Note: every value here is a machine-learned estimate of the named method's result; none was calculated or measured. Some random noise has been added.

The surrogate r2SCAN interfacial work of separation (both surfaces relaxed, impurity retained by the one that binds it more strongly) for LiNbO3(11-20) (lithium niobate structure) covered first with F at 8.6 atoms per nm² and then with Cd(0001) (remark: not checked against measurements) is about 1.18 J/m².
In surrogate HSE06, the interstitial trapping energy (energy before capture minus energy after, neutral charge states throughout) associated with the complex formed when one H atom in an interstitial position joins a vacancy whose nearest neighbours include one Ga in silicon is 2.3 eV.
Here the defect-defect binding energy for a single Ta interstitial immediately neighbouring substitutional Sr in Si (remark: all defects neutral) is given by surrogate HSE06 as 2.83 eV.
Applied to the S-on-Si substitution located at the Si(001)/RuO2 boundary (remark: an idealized interface), surrogate r2SCAN gives the bulk-to-interface transfer energy (dopant energy at the best interface site minus that in the semiconductor) as about -2.9 eV.
Checked the surrogate HSE06 total cluster binding energy for a vacancy with two Ge and two N on neighbouring lattice sites in Si (Fd-3m) (remark: all defects neutral) and got 5.92 eV.
The surrogate HSE06 result for the pairing energy (isolated neutral defects minus neutral pair, positive if bound) of a complex of one N atom adsorbed on the sheet and a single Ag adatom at nearest-neighbour separation in monolayer MoTe2 is 1.8 eV.
Density functional theory with surrogate HSE06 puts the defect-defect binding energy for Ca on a host lattice site as a nearest neighbour of a single Co interstitial in Si (Fd-3m) (remark: all defects neutral) at about 2.1 eV.
When interstitial Co at the interface that SiGe(110) forms with Sn (remark: an idealized interface) is treated with surrogate r2SCAN, the segregation energy (dopant energy at the best interface site minus that inside the semiconductor) is -1.04 eV.
